Rough figures, taken from calculations and perturbed at random

| Crystal | Symmetry | Case | Functional | Remark | Result |
|---|---|---|---|---|---|
| silicon | - | substitutional Au on the Si site directly beside one Sn atom in place of a host Si atom | approximate HSE06 | - | binding energy of the -1 complex -0.1 eV |
| Al2O3 | - | Cl(O) diffusing via V(O), q = +3, θ-phase | approximate HSE06 | - | long-range migration barrier (along [0 1 0]) 2.14 eV |
| monoclinic HfO2 | P21/c | first-neighbour pair formed by C at a site normally held by O and the F interstitial | approximate HSE06 | C_O–F_i(+5) can rearrange into a lower defect; C_O–F_i(+5) may not be converged; C_O–F_i(+4) can rearrange into a lower defect; C_O–F_i can rearrange into a lower defect | transition level for +5/+4 relative to the VBM 1.11 eV |